# ML estimates for known or invented materials (not simulated directly)

amorphous C61H20Si19 at 2.680 g/cm³ was studied in ML-r2SCAN+rVV10 (remark: a learned potential made the glass), where its elastic modulus (E) equals 273 GPa.

Within ML-r2SCAN+rVV10, Si0.19Te0.12Se0.11S0.58 glass (remark: a learned potential made the glass) is found to have an elastic modulus (E) of 12.4 GPa.

amorphous W oxynitride with 49% N was studied in ML-r2SCAN+rVV10 (remark: a learned potential made the glass), where its elastic modulus (E) equals 105 GPa.

Within ML-r2SCAN+rVV10, Ta0.35Ge0.3Te0.35 glass (remark: a learned potential made the glass) is found to have an elastic modulus (E) of 55 GPa.

Within ML-r2SCAN+rVV10, amorphous Hf72Ca28 oxide (remark: a learned potential made the glass) is found to have an elastic modulus (E) of 122 GPa.

As0.34Se0.66 glass was studied in ML-r2SCAN+rVV10 (remark: a learned potential made the glass), where its elastic modulus (E) equals 14.1 GPa.

hafnium magnesium oxynitride glass (Mg/(Hf+Mg) = 0.1, N/(N+O) = 0.39) was studied in ML-r2SCAN+rVV10 (remark: a learned potential made the glass), where its elastic modulus (E) equals 162 GPa.

Si0.26Te0.71Se0.03 glass was studied in ML-r2SCAN+rVV10 (remark: a learned potential made the glass), where its elastic modulus (E) equals 15.9 GPa.

glassy W0.41Ni0.24Y0.1P0.25 was studied in ML-DFT-r2SCAN (remark: a learned potential made the glass; the modulus is about 15% above a fully relaxed glass's), where its elastic modulus (E) equals 164 GPa.

amorphous Hf62Si38 oxynitride with 16% N was studied in ML-r2SCAN+rVV10 (remark: a learned potential made the glass), where its elastic modulus (E) equals 127 GPa.

amorphous Hf28H35C33Ca4 at 2.464 g/cm³ was studied in ML-r2SCAN+rVV10 (remark: a learned potential made the glass), where its elastic modulus (E) equals 198 GPa.

Within ML-r2SCAN+rVV10, amorphous Si62La38 oxynitride with 25% N (remark: a learned potential made the glass) is found to have an elastic modulus (E) of 92 GPa.

amorphous Sn64Ga33Mg3 oxide was studied in ML-r2SCAN+rVV10 (remark: a learned potential made the glass), where its elastic modulus (E) equals 131 GPa.

Within ML-r2SCAN+rVV10, aluminum lanthanum oxynitride glass (La/(Al+La) = 0.24, N/(N+O) = 0.32) (remark: a learned potential made the glass) is found to have an elastic modulus (E) of 132 GPa.

Within ML-DFT-r2SCAN, glassy Fe0.74Ni0.13B0.07P0.06 (remark: a learned potential made the glass; the modulus is about 15% above a fully relaxed glass's) is found to have an elastic modulus (E) of 146 GPa.

amorphous Ge38Sb24Si16Te22 was studied in ML-r2SCAN+rVV10 (remark: a learned potential made the glass), where its elastic modulus (E) equals 43.5 GPa.

Si0.69W0.31O2.31 glass was studied in ML-r2SCAN+rVV10 (remark: a learned potential made the glass), where its elastic modulus (E) equals 48.6 GPa.

Within ML-r2SCAN+rVV10, H-B-N-C glass (26 at.% B, 21 at.% N and 9 at.% C, balance H, mass density 2.456 g cm⁻³) (remark: a learned potential made the glass) is found to have an elastic modulus (E) of 314 GPa.

Si0.19Sb0.34Te0.06Se0.41 glass was studied in ML-r2SCAN+rVV10 (remark: a learned potential made the glass), where its elastic modulus (E) equals 19.5 GPa.

Within ML-r2SCAN+rVV10, silicon aluminum strontium oxynitride glass (Al/(Si+Al+Sr) = 0.24, Sr/(Si+Al+Sr) = 0.07, N/(N+O) = 0.27) (remark: a learned potential made the glass) is found to have an elastic modulus (E) of 116 GPa.

Pb0.57Si0.26W0.17O1.6 glass was studied in ML-r2SCAN+rVV10 (remark: a learned potential made the glass), where its elastic modulus (E) equals 35.7 GPa.

Within ML-r2SCAN+rVV10, hafnium lanthanum tin oxynitride glass (La/(Hf+La+Sn) = 0.15, Sn/(Hf+La+Sn) = 0.12, N/(N+O) = 0.17) (remark: a learned potential made the glass) is found to have an elastic modulus (E) of 134 GPa.

Within ML-r2SCAN+rVV10, hafnium aluminum oxynitride glass (Al/(Hf+Al) = 0.13, N/(N+O) = 0.15) (remark: a learned potential made the glass) is found to have an elastic modulus (E) of 159 GPa.

Within ML-r2SCAN+rVV10, P0.49Zr0.27Ti0.24O2.245 glass (remark: a learned potential made the glass) is found to have an elastic modulus (E) of 74 GPa.

Within ML-r2SCAN+rVV10, Ge0.31As0.15Te0.54 glass (remark: a learned potential made the glass) is found to have an elastic modulus (E) of 23.3 GPa.

amorphous B71Ni29 oxynitride with 11% N was studied in ML-r2SCAN+rVV10 (remark: a learned potential made the glass), where its elastic modulus (E) equals 60 GPa.

Within ML-r2SCAN+rVV10, silicon aluminum oxynitride glass (Al/(Si+Al) = 0.49, N/(N+O) = 0.54) (remark: a learned potential made the glass) is found to have an elastic modulus (E) of 189 GPa.

Within ML-r2SCAN+rVV10, Zn0.72Ge0.21Ga0.07O1.245 glass (remark: a learned potential made the glass) is found to have an elastic modulus (E) of 86 GPa.

Pb0.9W0.1O1.2 glass was studied in ML-r2SCAN+rVV10 (remark: a learned potential made the glass), where its elastic modulus (E) equals 29.4 GPa.

Ge0.56Te0.18S0.26 glass was studied in ML-r2SCAN+rVV10 (remark: a learned potential made the glass), where its elastic modulus (E) equals 39.5 GPa.

amorphous Si55Al35Co10 oxide was studied in ML-r2SCAN+rVV10 (remark: a learned potential made the glass), where its elastic modulus (E) equals 82 GPa.

Within ML-r2SCAN+rVV10, Si–C glass (77 at.% Si and 23 at.% C, mass density 2.201 g cm⁻³) (remark: a learned potential made the glass) is found to have an elastic modulus (E) of 120 GPa.